# Estimates from a network trained on simulations for materials that may not exist (not simulated directly)

formula	symmetry	method	surface energy [J/m2]
(001) Ba3TaAs3O surface	Pnma	ML-DFT-r2SCAN	0.35
(001) Al3AsSe3 surface	Pm	ML-r2SCAN+rVV10	0.60
(103) HfZrPdAu surface	P4mm	ML-DFT-r2SCAN	1.80
(103) NaLi5O3 surface	P4/nmm	ML-DFT-r2SCAN	0.74